# Learned estimates of DFT results for known or invented materials

With ML-r2SCAN+rVV10, we obtain for Cs5Mg3Zn2Si5Te15 (space group P-3m1) an average electron effective mass of 0.48 m_0. Calculations on Ba2TaN3 (space group Cmcm) with ML-r2SCAN yield an average electron effective mass of 0.50 m_0.